Approximate values from a learned model for real and hypothetical materials

[ML-r2SCAN+rVV10] Al2TeS2 [I41md, no. 109], at T = 300 K: κ_lat (c axis) = 5 W/(m·K)
[ML-r2SCAN+rVV10] Ba3Sr4Cd2Bi2As4 [P-3m1, no. 164], at T = 300 K: κ_lat (c axis) = 0.9 W/(m·K)
[ML-r2SCAN+rVV10] In2GeTe [I-42d, no. 122], at T = 300 K: κ_lat (c axis) = 5 W/(m·K)
[ML-r2SCAN+rVV10] Cs3Nb2S11 [P2, no. 3], at T = 300 K: κ_lat (c axis) = 0.5 W/(m·K)